| formula | symmetry | functional | electron band mass [m_0] |
|---|---|---|---|
| Ba₂GaMnS₅ | Cmc2₁, orthorhombic | ML-r2SCAN+rVV10 | 1.63 |
| C₁₀H₆Cl₂N₂S₂ | P1̄, triclinic | ML-r2SCAN+rVV10 | 4.1 |
| TcSeS5 | P-1 | ML-r2SCAN+rVV10 | 1.80 |
| B₃LiN₆Ra₄ | Im3̄m, cubic | ML-r²SCAN | 0.42 |
| BaCrO₆Te | C2, monoclinic | ML-r2SCAN+U | 25.7 |
| CeCr₂Nb₂O₈ | P1̄, triclinic | ML-r²SCAN | 5.1 |
| BrMgS₂Sb | C2/m, monoclinic | ML-r2SCAN+rVV10 | 0.44 |
| I₇Mo₄ | C2/c, monoclinic | ML-r2SCAN+rVV10 | 3.8 |